| Compound | Space group | Case | Functional | ΔEf [eV] |
|---|---|---|---|---|
| Ni₂MoSi | P4/mmm, No. 123 | neutral molybdenum vacancy, Mo-rich | ML-DFT-r2SCAN | 1.7 |
| NaTaWN₄ | Pm, No. 6 | neutral nitrogen vacancy, N-rich | ML-DFT-r2SCAN | 1.8 |
| GeAs₂Se₅ | P2₁, No. 4 | neutral selenium vacancy, Se-rich | ML-r2SCAN+rVV10 | 0.9 |
| ScSbSe₃ | Pnma, No. 62 | neutral antimony vacancy, Sb-rich | ML-r2SCAN+rVV10 | 2.5 |